Surrogate-model predictions

{"formula": "Cmcm BaPd(111) on Pm-3m YbIn(100)", "xc": "estimated r2SCAN+rVV10", "work of separation [J m⁻²]": 1.8}
{"formula": "C15 NdMg2(100) grown on orthorhombic YGe3(010)", "xc": "estimated r2SCAN+rVV10", "work of separation [J m⁻²]": 2.67}
{"formula": "P63/mmc CrSb(10-10) on P4/mmm MnGa(001)", "xc": "estimated r2SCAN+rVV10", "work of separation [J m⁻²]": 2.67}
{"formula": "fcc Pt(111) grown on tetragonal TaTe4(100)", "xc": "estimated r2SCAN+rVV10", "work of separation [J m⁻²]": 1.62}